According to ML-r2SCAN with HSE06 band edges, F_O in Rb2Ag4Be2O5 in P42/mnm (remark: further charges may be stable) has a charge-state transition level (1+/0) referenced to the VBM of 1.98 eV.

At the ML-r2SCAN with HSE06 band edges level, O_i in DyAsO4 in I41/amd (remark: further charges may be stable; 4f levels left out) shows a charge-state transition level (1+/0) referenced to the VBM of 1.35 eV.

At the ML-DD-RSH-CAM level, Ga_Ba in Ba4Si2O7F2 in P21/c (remark: further charges may be stable) shows a charge-state transition level (1+/0) referenced to the VBM of 4.48 eV.

According to ML-r2SCAN with HSE06 band edges, Sr on Te's site in Sr2TeSe in P4/mmm (remark: further charges may be stable) has a charge-state transition level (1+/0) referenced to the VBM of 2.22 eV.